Properties predicted by machine learning (not simulated directly).

Calculations on Mg₃In₇Si₃B₄ (I4/mmm) with ML-r2SCAN meta-GGA yield a plasma frequency of 4.5 eV. With ML-r2SCAN, from the Fermi surface, we obtain for ZnTl₃O₇ (Pnma) a mean plasma frequency of 1.4 eV. Calculations on Hf₅Ta₂Si₄C₄ (I4/mmm) with ML-r2SCAN meta-GGA yield a plasma frequency of 3.7 eV. With ML-r2SCAN+rVV10, we obtain for V₃AlBi (P2₁/m) a plasma frequency of 1.7 eV.